Estimates for ideal, clean interfaces

rhombohedral HgIn(10-14)/cubic LiCl(100) junction
functional: ML-r2SCAN+rVV10
remark: this method failed a lab check: work of separation
interface separation energy: 0.29 J m-2

I4/mmm NbGa3(001) on I4/mmm Ba2SnO4(001)
functional: ML-r2SCAN+rVV10
remark: this method failed a lab check: work of separation
interface separation energy: 0.78 J m-2

cubic Ir(111)/cubic RuSi(100) junction
functional: ML-r2SCAN+rVV10
remark: this method failed a lab check: work of separation
interface separation energy: 4.46 J m-2

cubic HoRh(110)/cubic Ni3Ge(111) junction
functional: ML-r2SCAN+rVV10
interface separation energy: 3.18 J m-2

cubic ThN(100)/cubic SrHg(110) junction
functional: ML-r2SCAN+rVV10
interface separation energy: 1.19 J m-2

cubic LuIr2(111)/rhombohedral Ti2O3(11-20) junction
functional: ML-r2SCAN+rVV10
interface separation energy: 2.72 J m-2

trigonal TiSe2(0001)/orthorhombic KCuO2(110) junction
functional: ML-r2SCAN+rVV10
remark: this method failed a lab check: work of separation
interface separation energy: 0.27 J m-2

trigonal Sb2Te(0001)/tetragonal Pt3Ge(101) junction
functional: ML-r2SCAN+rVV10
interface separation energy: 1.44 J m-2

cubic Ca(110)/rhombohedral LaAlO3(10-14) junction
functional: ML-r2SCAN+rVV10
remark: this method failed a lab check: work of separation
interface separation energy: 1.41 J m-2

P63/mmc Cr2AlC(10-10) on P-3m1 SiTe2(0001)
functional: ML-r2SCAN+rVV10
interface separation energy: 1.18 J m-2

Hf(0001)–Ta3N5(011) interface
functional: ML-r2SCAN+rVV10
remark: this method failed its lab check
work of interfacial separation per unit area: 3.42 J m-2

cubic PrHg(110)/cubic HfMo2(111) junction
functional: ML-r2SCAN+rVV10
interface separation energy: 3.11 J m-2

hexagonal Ti(10-10)/tetragonal Sn(100) junction
functional: ML-r2SCAN+rVV10
interface separation energy: 3.13 J m-2

hexagonal PtSb(10-10)/trigonal MgAl2C2(10-11) junction
functional: ML-r2SCAN+rVV10
remark: this method failed a lab check: work of separation
interface separation energy: 0.9 J m-2

cubic MgPd(100)/cubic NbO(100) junction
functional: ML-r2SCAN+rVV10
interface separation energy: 3.28 J m-2

cubic ThRh3(100)/rhombohedral AlF3(10-14) junction
functional: ML-r2SCAN+rVV10
remark: this method failed a lab check: work of separation
interface separation energy: 0.85 J m-2

Fm-3m InTe(110) on Fm-3m LiI(110)
functional: ML-r2SCAN+rVV10
remark: this method failed a lab check: work of separation
interface separation energy: 0.56 J m-2

tetragonal Cr5B3(112)/orthorhombic BiCuS2(001) junction
functional: ML-r2SCAN+rVV10
remark: this method failed a lab check: work of separation
interface separation energy: 3.15 J m-2

cubic Au(111)/cubic PdGa(100) junction
functional: ML-r2SCAN+rVV10
interface separation energy: 2.16 J m-2

I4/mmm HfH2(112) on R-3c Ni3C(11-23)
functional: ML-r2SCAN+rVV10
interface separation energy: 3.5 J m-2

hexagonal Ti2GaN(0001)/hexagonal Ti2AlC(0001) junction
functional: ML-r2SCAN+rVV10
interface separation energy: 4.91 J m-2

trigonal CaZn2As2(0001)/monoclinic ScTaO4(010) junction
functional: ML-r2SCAN+rVV10
interface separation energy: 0.66 J m-2

orthorhombic AuSn4(001)/hexagonal Be(0001) junction
functional: ML-r2SCAN+rVV10
interface separation energy: 1.33 J m-2

Rh(001)–V2C(111) interface
functional: ML-r2SCAN+rVV10
remark: this method has passed no lab check, and failed one on pairs that react
work of interfacial separation per unit area: 5.06 J m-2

rhombohedral CuGaO2(01-12)/tetragonal NdOBr(001) junction
functional: ML-r2SCAN+rVV10
interface separation energy: 0.38 J m-2

orthorhombic VB(111)/hexagonal YSi2(11-20) junction
functional: ML-r2SCAN+rVV10
interface separation energy: 2.65 J m-2

TaN(11-20) (P-62m)/cubic LaCd(110) junction
functional: ML-r2SCAN+rVV10
interface separation energy: 2.49 J m-2

cubic TiRu(100)/rhombohedral MoB2(10-14) junction
functional: ML-r2SCAN+rVV10
interface separation energy: 4.38 J m-2

rhombohedral RbHoO2(0001)/orthorhombic PbZrO3(011) junction
functional: ML-r2SCAN+rVV10
interface separation energy: 0.59 J m-2

cubic Cu(100)/monoclinic Ba2Bi2O5(100) junction
functional: ML-r2SCAN+rVV10
remark: this method failed a lab check: work of separation
interface separation energy: 1.02 J m-2

R-3c LaCuO3(11-20) on Fm-3m LaSb(100)
functional: ML-r2SCAN+rVV10
interface separation energy: 2.2 J m-2

cubic TiTc(100)/cubic Ag(110) junction
functional: ML-r2SCAN+rVV10
interface separation energy: 2.87 J m-2